Q: What does ML-r²SCAN+U give for Na21Sr3Cr7PbO28 (#2)?
A: The FM stabilisation energy against the most favourable competing order is -1 meV per magnetic atom.

Q: What does ML-r²SCAN+rVV10 give for Sr2SeS (P63/mmc)?
A: The energy spacing of the two uppermost valence bands is 0.003 eV.

Task: estimate the ML-r²SCAN+rVV10 result for K3As (tripotassium arsenide) (#194).
Answer: in-plane (ab) electron effective mass 0.172 m0

Task: estimate the ML-r2SCAN meta-GGA result for SrIn4Sn (#191).
Answer: real permittivity ε′ at 633 nm -26.1